Machine-learning estimates, not calculations

Formula	Symmetry	System	Method	Migration barrier [eV]
monoclinic hafnia	P2<sub>1</sub>/c, monoclinic	Sc<sub>i</sub> migration, q=+3	ML-estimated r2SCAN	2.44
3C-silicon carbide	F-43m, cubic	diffusion of the Cl<sub>C</sub>-V<sub>C</sub> complex, q=-1	estimated HSE06	4.15
anatase titanium dioxide	I4<sub>1</sub>/amd, tetragonal	W<sub>i</sub> migration, q=+2	estimated r2SCAN	1.74
ZrO2	P21/c	N migration by the interstitial mechanism, monoclinic, charge +5	ML-estimated r2SCAN	1.66